Machine-learning estimates for known or invented materials

ML-r²SCAN+rVV10 run on Au(111) on GeO2(0001) (quartz structure) (remark: this method failed a lab check) finished: work of separation = 0.39 J/m²
ML-r²SCAN+rVV10 run on Ag (001) on a Ga2O3 (100) (β-gallia structure) substrate (remark: this method failed a lab check) finished: work of separation = 0.70 J/m²
ML-r²SCAN+rVV10 run on Pd (111) on a N-terminated Ti3AlN (001) (antiperovskite structure) substrate (remark: this method failed a lab check) finished: work of separation = 4.10 J/m²
ML-r²SCAN+rVV10 run on Pt (111) on a TaN-terminated Ta2N (−12−11) (ε-Fe2N structure) substrate (remark: this method failed a lab check) finished: work of separation = 5.07 J/m²
ML-r²SCAN+rVV10 run on Na (110) on a SrF2 (110) (fluorite structure) substrate (remark: this method failed a lab check) finished: work of separation = 0.40 J/m²
ML-r²SCAN+rVV10 run on Sn (100) on a MoO2 (010) (tugarinovite structure) substrate (remark: this method failed a lab check) finished: work of separation = 0.62 J/m²
ML-r²SCAN+rVV10 run on Pt (001) on a LaAlO3 (11−20) (rhombohedral perovskite structure) substrate (remark: this method failed a lab check) finished: work of separation = 1.51 J/m²
ML-r²SCAN+rVV10 run on Ni (001) on a B-terminated VB2 (0001) (aluminium diboride structure) substrate (remark: this method failed a lab check) finished: work of separation = 5.02 J/m²
ML-r²SCAN+rVV10 run on Ni (111) on a NbSi2 (11−21) (C40 structure) substrate (remark: this method failed a lab check) finished: work of separation = 4.32 J/m²
ML-r²SCAN+rVV10 run on Pt(001) on PbF2(111) (fluorite structure) (remark: this method failed a lab check) finished: work of separation = 0.84 J/m²
ML-r²SCAN+rVV10 run on CuAu (101) on a Pd2Si (0001) (Fe2P structure) substrate (remark: this method failed a lab check) finished: work of separation = 2.59 J/m²
ML-r²SCAN+rVV10 run on Fe (110) on a B-terminated HfB2 (0001) (aluminium diboride structure) substrate (remark: this method failed a lab check) finished: work of separation = 5.55 J/m²
ML-r²SCAN+rVV10 run on CuAu (101) on a BaWO4 (001) (scheelite structure) substrate (remark: this method failed a lab check) finished: work of separation = 0.54 J/m²
ML-r²SCAN+rVV10 run on Cr (110) on a Si3N4 (0001) (β-silicon nitride structure) substrate (remark: this method failed a lab check) finished: work of separation = 3.03 J/m²
ML-r²SCAN+rVV10 run on Ca (111) on an Y-terminated YB2 (0001) (aluminium diboride structure) substrate (remark: this method failed a lab check) finished: work of separation = 1.50 J/m²
ML-r²SCAN+rVV10 run on Na (110) on a LiNbO3 (11−20) (lithium niobate structure) substrate (remark: this method failed a lab check) finished: work of separation = 0.82 J/m²